Estimates for ideal, clean interfaces

* rhombohedral KNdTe2(10-14) with a tetragonal dimolybdenum nitride (001) overlayer: ML-r2SCAN+rVV10 (remark: this method failed a lab check: work of separation) W_sep 1.16 J m-2
* tantalum nitride (10-10) [P-6m2] with a hexagonal molybdenum phosphide (10-10) overlayer: ML-r2SCAN+rVV10 W_sep 1.12 J m-2
* rhombohedral arsenic(0001) with a hexagonal cadmium(0001) overlayer: ML-r2SCAN+rVV10 W_sep 0.56 J m-2
* hexagonal magnesium diboride (10-11) with a MAX-phase Ti2GaN(10-11) overlayer: ML-r2SCAN+rVV10 W_sep 2.85 J m-2
* R-3m CaGa2As2(10-14) on R-3m RbLuO2(10-14): ML-r2SCAN+rVV10 W_sep 0.74 J m-2
* Pm-3m Ti3AlN(110) on F-43m CdTe(110): ML-r2SCAN+rVV10 (remark: this method failed a lab check: work of separation) W_sep 2.03 J m-2
* cubic indium antimonide (111)A with a hexagonal Ti2AlC(0001) overlayer: ML-r2SCAN+rVV10 (remark: this method failed a lab check: work of separation) W_sep 2.95 J m-2
* high-temperature barium metasilicate (001) with a tetragonal Cu2CdSiTe4(110) overlayer: ML-r2SCAN+rVV10 W_sep 0.4 J m-2
* trigonal magnesium chloride (0001) with a tetragonal Zr2Ni(101) overlayer: ML-r2SCAN+rVV10 (remark: this method failed a lab check: work of separation) W_sep 0.39 J m-2
* gallium(010)/Zr-terminated strontium zirconate (101) interface: ML-r2SCAN+rVV10 (remark: this method failed a lab check: a work of adhesion's change between two substrates) W_sep 0.81 J m-2
* monoclinic Ag2SiS3(001) with a titanium disilicide (111) [Fddd] overlayer: ML-r2SCAN+rVV10 (remark: this method failed a lab check: work of separation) W_sep 0.72 J m-2
* B1 potassium iodide (100) with a ferroelectric orthorhombic hafnium oxide (100) overlayer: ML-r2SCAN+rVV10 W_sep 0.51 J m-2
* rhombohedral RbHoSe2(10-14) with a cubic aluminum antimonide (110) overlayer: ML-r2SCAN+rVV10 W_sep 0.47 J m-2
* rhombohedral trinickel diselenide (10-11) with an orthorhombic Y3Ge5(001) overlayer: ML-r2SCAN+rVV10 W_sep 1.62 J m-2
* C2/m NbTe2(10-1) on R-3m BaSiF6(10-10): ML-r2SCAN+rVV10 (remark: this method failed a lab check: work of separation) W_sep 0.22 J m-2
* tetragonal Nb3B2(100) with an α-W(100) overlayer: ML-r2SCAN+rVV10 W_sep 6.56 J m-2
* cubic TbHg(111) with a rhombohedral nickel carbide (10-14) overlayer: ML-r2SCAN+rVV10 W_sep 3.62 J m-2
* Fm-3m Cu(111) on Pm-3m HoTl(110): ML-r2SCAN+rVV10 W_sep 2.57 J m-2
* tetragonal Ta5Ge3(110) with a cubic FeNi3(100) overlayer: ML-r2SCAN+rVV10 W_sep 5.03 J m-2
* tungsten(110)/lead tungstate (001) interface: ML-r2SCAN+rVV10 (remark: this method failed a lab check: a work of adhesion's change between two substrates) W_sep 1.4 J m-2
* cubic gallium arsenide (100) with a tetragonal ditungsten boride (001) overlayer: ML-r2SCAN+rVV10 (remark: this method failed a lab check: work of separation) W_sep 3.5 J m-2
* tetragonal bismuth oxyiodide (001) with a cubic germanium(100) overlayer: ML-r2SCAN+rVV10 W_sep 0.34 J m-2
* cubic zirconia(111) with an orthorhombic tungsten ditelluride (001) overlayer: ML-r2SCAN+rVV10 (remark: this method failed a lab check: work of separation) W_sep 0.43 J m-2
* monoclinic magnesium metagermanate (110) with a face-centered cubic gold(100) overlayer: ML-r2SCAN+rVV10 (remark: this method failed a lab check: work of separation) W_sep 0.7 J m-2
* monazite-type lanthanum vanadate (001) with a cubic tantalum carbide (100) overlayer: ML-r2SCAN+rVV10 (remark: this method failed a lab check: work of separation) W_sep 1.48 J m-2
* tantalum nitride (10-11) [P-6m2] with a rock-salt ThGe(100) overlayer: ML-r2SCAN+rVV10 W_sep 2.87 J m-2
* α-W(110) with a rhombohedral Pt3Te4(0001) overlayer: ML-r2SCAN+rVV10 W_sep 2.15 J m-2
* hexagonal close-packed osmium(10-11) with a tetragonal NbRu(111) overlayer: ML-r2SCAN+rVV10 W_sep 5.79 J m-2
* bismuth(0001)/iridium oxide (101) interface: ML-r2SCAN+rVV10 (remark: this method has passed no lab check, and failed one on pairs that react) W_sep 1.08 J m-2
* R-3c AlF3(01-12) on Pnnm FeSe2(010): ML-r2SCAN+rVV10 W_sep 0.65 J m-2
* cubic iron rhodium (110) with a fluorite-type dysprosium dihydride (110) overlayer: ML-r2SCAN+rVV10 W_sep 2.32 J m-2
* molybdenum(110)/rhodium silicide (001) interface: ML-r2SCAN+rVV10 (remark: this method has passed no lab check, and failed one on pairs that react) W_sep 4.16 J m-2